# Output of a DFT surrogate for real and hypothetical materials

[ML-r2SCAN+rVV10] amorphous W-Sc-Mg-O (cation ratio W:Sc:Mg = 48:38:14) (remark: a learned potential made the glass): density ρ = 5.32 g/cc
[ML-r2SCAN+rVV10] monolayer phosphorene contacted by HfSiS: unrelaxed work of separation W_sep = 0.31 J/m2
[ML-r2SCAN+rVV10] WB(112) (α-MoB structure) with a TiN(001) overlayer (remark: this method failed a lab check): interfacial work of separation = 2.13 J/m2
[ML-r2SCAN+rVV10] tetragonal CuAlSe2(101) on top of tetragonal FePt(101) (remark: this method failed a lab check): interfacial work of separation = 1.73 J/m2